Calculated results with some random noise added

Hf0.5Zr0.5O2 in hafnia's polar orthorhombic form, with Hf and Zr in alternate (001) planes, scandium in place of one hafnium atom paired with a vacant oxygen site / approximate HSE06 / binding energy, neutral complex from neutral partners 3.74 eV
HfO2 (Pca21), S_O + V_O complex carrying total charge 0, polar orthorhombic / approximate HSE06 (remark: At the highest saddle the closed shell isn't the lowest electronic state) / hopping barrier for long-range diffusion (along [1 0 0]) 3 eV
4H-SiC, Ga substituting for Si directly beside the H interstitial / approximate HSE06 / fixed-charge binding energy (q = 0) 1.22 eV
anatase TiO2, interstitial Zr atoms [+4] / approximate r2SCAN / long-range migration barrier (in all three dimensions) 1.92 eV
wurtzite GaN, substitutional C on the N sublattice next to the Ga vacancy / approximate HSE06 (remark: C_N–v_Ga(0) can rearrange into a lower defect; C_N–v_Ga can rearrange into a lower defect) / 0/-3 ionization level above the VBM 2.21 eV
hexagonal La2O3, F on O's site next to Y on La's site / approximate HSE06 / +1/-1 level, VBM-referenced 4.66 eV
silicon, C_Si-Ni_i complex / approximate HSE06 / complex binding energy for total charge 0 -0.2 eV
bixbyite Y2O3, Al on Y's site next to F on O's site / approximate HSE06 / complex binding energy for total charge 0 0.49 eV
monoclinic Ga2O3, nearest-neighbor pair of a H interstitial and C substituting for O / approximate HSE06 / neutral-state association energy 1.28 eV
quartz-type GeO2, single F atom replacing O directly beside a single F atom replacing O / approximate HSE06 / +2/0 level, VBM-referenced 2.85 eV
zinc-blende InP (F-43m), Si substituting for In next to a Sn_In substitution / approximate HSE06 / binding energy at E_F = mid-gap -0.22 eV
wurtzite AlN (P63mc), complex of Ge substituting for Al and O at a N site / approximate HSE06 / binding energy evaluated at the conduction band's bottom 1.88 eV
MgO (Fm-3m), nearest-neighbor pair of the magnesium vacancy and boron substituting for magnesium / approximate HSE06 / E(+2/+1) − E_VBM 0.13 eV
diamond, As at a C site next to Sn replacing a C atom / approximate HSE06 (remark: As_C–Sn_C(0) may not be converged) / neutral binding energy -1.96 eV
θ-Al2O3, substitutional magnesium on the aluminum sublattice next to magnesium in place of one aluminum atom / approximate HSE06 / fixed-charge binding energy (q = -2) -0.31 eV
bixbyite In2O3 (Ia-3), substitutional N on the O sublattice next to a vacancy on the O site / approximate HSE06 (remark: the host may rearrange around N_O–v_O(+6); N_O–v_O(+6) may not be converged; the host may rearrange around N_O–v_O(+4)) / +6/+4 thermodynamic level (from VBM) 1.17 eV
h-BN (P63/mmc), N on B's site / approximate HSE06 (remark: N_B(+2) may not be converged) / distance of the +2/+1 level below the conduction band 5.63 eV
zinc-blende ZnS, Al at a site normally held by Zn adjacent to Al at a site normally held by Zn / approximate HSE06 / pair binding energy (Al_Zn(+1) + Al_Zn(+1) → Al_Zn–Al_Zn(+2)) -0.11 eV
diamond-cubic Ge (Fd-3m), complex of an In_Ge substitution and a fluorine atom at an interstitial site / approximate HSE06 / energy released by the reaction In_Ge(-1) + F_i(+1) → In_Ge–F_i(0) 1.32 eV
monoclinic ZrO2, F-on-O substitution paired with a single Ca atom replacing Zr at nearest-neighbour distance / approximate HSE06 (remark: the host may rearrange around Ca_Zr–F_O(+1)) / (+1/-1) level measured from the valence band maximum 1.18 eV
cubic GaAs, Si-on-Ga substitution next to the S_As substitutional defect / approximate HSE06 / binding energy with pair and constituents neutral 0.41 eV
ZnO (P63mc), In(i)^+3, wurtzite / approximate HSE06 (remark: r2SCAN's barrier changed by +0.34 eV from the smaller supercell to the larger, so it may not be converged in the cell's size) / diffusion barrier (within the (0 0 1) plane) 1.25 eV